Surrogate-model predictions

estimated r2SCAN+rVV10 run on Ca(111)/Ta2C(01−12) (remark: this method has passed no lab check, and failed one on pairs that react) finished: W_sep = 2.23 J m-2
estimated r2SCAN+rVV10 run on rhombohedral B6As(0001) on a tetragonal ZrO2(101) substrate finished: W_sep = 2.55 J m-2